Estimates for ideal, clean interfaces

cubic SrTiO$_3$(100)/cubic CaTe(100) junction by surrogate r2SCAN+rVV10 → W$_{sep}$ 0.72 J/m2
cubic ZrB$_{12}$(100)/W(100) (Pm-3n) junction by surrogate r2SCAN+rVV10 → W$_{sep}$ 7.35 J/m2
P-6m2 TaN(11-20) on Fd-3m MgCu2(111) by surrogate r2SCAN+rVV10 → W$_{sep}$ 3.15 J/m2
trigonal TiSe$_2$(0001)/tetragonal TaTe$_4$(110) junction by surrogate r2SCAN+rVV10 → W$_{sep}$ 0.24 J/m2
orthorhombic Ni$_2$Si(100)/hexagonal ZrTe(11-20) junction by surrogate r2SCAN+rVV10 → W$_{sep}$ 2.66 J/m2
orthorhombic Al$_4$CO$_4$(110)/hexagonal Na$_3$As(10-10) junction by surrogate r2SCAN+rVV10 → W$_{sep}$ 1.49 J/m2
cubic LaRh$_2$(100)/tetragonal MgAs$_4$(101) junction by surrogate r2SCAN+rVV10 (remark: this method failed a lab check: work of separation) → W$_{sep}$ 2.48 J/m2
cubic Ra(100)/tetragonal Ba$_4$Sb$_2$O(001) junction by surrogate r2SCAN+rVV10 (remark: this method failed a lab check: work of separation) → W$_{sep}$ 0.66 J/m2
cubic Nb(110)/orthorhombic Al$_4$CO$_4$(010) junction by surrogate r2SCAN+rVV10 (remark: this method failed a lab check: work of separation) → W$_{sep}$ 1.75 J/m2
P-4m2 AlInP2(112) [zincblende (110)] on Fm-3m CaF2(110) by surrogate r2SCAN+rVV10 → W$_{sep}$ 1.07 J/m2
Ba(110) on HfSi(111) (FeB structure) by surrogate r2SCAN+rVV10 (remark: this method has passed no lab check, and failed one on pairs that react) → W$_{sep}$ 1.59 J/m2
MoC(10−10) with a Cr(110) overlayer by surrogate r2SCAN+rVV10 (remark: this method has passed no lab check, and failed one on pairs that react) → W$_{sep}$ 5.3 J/m2